Wherever a method is named below, the value is a machine-learned estimate of what it would give, not a calculation or measurement. Some random noise has been added.

For Au(001)/Li2O(110) (antifluorite structure) with F at a dose of 5.7e14 cm^-2 between film and substrate (remark: not checked against measurements), the relaxed separation work at the surrogate r2SCAN level of theory is 0.9 J/m².
The surrogate r2SCAN data give the relaxed work of separation (impurity left on the energetically preferred surface) for the interface between Cu(001) and Sr-ended SrMoO3(001) (cubic perovskite structure) containing 2.5e14 B atoms per square centimetre (remark: not checked against measurements) as about 1.4 J/m².
The relaxed separation energy per unit area that surrogate r2SCAN+rVV10 assigns to TiAl(101)/Pd-ended PdCoO2(0001) (delafossite structure) with C at 8.8 atoms per nm² between film and substrate (remark: this method has passed no lab check, and failed one on pairs that react) is 4.3 J/m².
The entry for the interface between Zn(0001) and rhombohedral trifluoride-type AlF3(11-20) containing 12.3 atoms of H per square nanometre (remark: this method failed a lab check: a work of adhesion's change between two substrates) records the surrogate r2SCAN+rVV10 relaxed film-substrate work of separation as 0.3 J/m2.
Surrogate r2SCAN relaxed work of separation for the Ca(111)/FeB-type TiSi(210) boundary decorated with 5.5 Cl atoms per square nanometre (remark: not checked against measurements): about 1.31 J/m².
For Au(111) on rutile-type OsO2(110) with a sheet density of 4.3e14 Ti atoms per cm² where the two meet (remark: this method has passed no lab check, and failed one on pairs that react), the work of separation (relaxed, with the impurity staying on whichever surface gives the lower energy) at the surrogate r2SCAN+rVV10 level of theory is 2.0 J/m2.
Evaluating the relaxed separation energy per unit area for TiN(001) on MnP-type PtSi(111) with Mg at an areal density of 9.0 nm^-2 where the two meet (remark: not checked against measurements) with surrogate r2SCAN gives 0.80 J/m2.
Note that the surrogate r2SCAN relaxed separation energy per unit area for the TiN(001)/FeSi-type CoSi(110) junction incorporating O at an areal density of 9.2 nm^-2 (remark: not checked against measurements) is about 1.2 J/m².
Here the relaxed work of separation (cost per unit area of detaching the film, with the impurity on the more favourable face) for Sr(111) bonded to C-ended tungsten carbide-type WC(0001) with H at an areal density of 2.6 nm^-2 in between (remark: not checked against measurements) is given by surrogate r2SCAN as 3.5 J/m².
For the Ta(110)/Al2O3(100) (β-gallia structure) interface with H at 7.7 atoms per nm² (remark: this method failed a lab check: a work of adhesion's change between two substrates), surrogate r2SCAN+rVV10 gives the relaxed work of separation as 0.4 J/m².
Evaluating the relaxed separation work for the Ru(0001)/BaO-ended BaZrO3(001) (cubic perovskite structure) boundary decorated with an amount of O equivalent to 1/3 ML (remark: this method failed a lab check: a work of adhesion's change between two substrates) with surrogate r2SCAN+rVV10 gives 0.8 J/m².
Question: For rhombohedral trifluoride-type AlF3(10-10) coated with Ta(110), with 5.0e14 Ti atoms per square centimetre at the boundary (remark: not checked against measurements), what is the relaxed separation work (lower of the values for leaving the impurity on the film or on the substrate) in surrogate r2SCAN? Answer: 1.39 J/m2.
Checked the surrogate r2SCAN+rVV10 relaxed work of adhesion for the Co(0001)/X2 oxyorthosilicate-type Y2SiO5(-111) boundary decorated with F at 0.62 monolayer coverage (remark: this method failed a lab check: a work of adhesion's change between two substrates) and got 1.36 J/m2.
For La(111) on TaB(111) (CrB structure) with Mg at a coverage of 0.86 ML trapped beneath the film (remark: not checked against measurements), the work of separation expected from surrogate r2SCAN is about 2.0 J/m².
Our surrogate r2SCAN estimate of the interfacial work of separation for Os(0001) on TaN(10-11) (ε-TaN structure) with 5.4e14 atoms/cm² of B where the two meet (remark: not checked against measurements) is 3.1 J/m².
Property: work of separation; system: the Sb(0001)/wurtzite-type GaN(11-20) junction incorporating C at a dose of 7.9e14 cm^-2 (remark: not checked against measurements); surrogate r2SCAN value: about 0.1 J/m2.
The predicted relaxed adhesion energy (work per area to split the interface, minimized over which surface keeps the impurity) for Al-ended 211 MAX-type Ti2AlN(0001) coated with Cu3Au(111), with N impurities at 8.1e14 cm⁻² at the boundary (remark: not checked against measurements), using surrogate r2SCAN, is 1.5 J/m2.
Method: surrogate r2SCAN; property: work of separation (relaxed separated slabs minus the joined interface, per unit area, with the impurity on its preferred side); structure: the Sr(001)/rock salt-type ZrN(110) junction incorporating Si at an areal density of 8.3 nm^-2 (remark: not checked against measurements); value: about 2.11 J/m2.
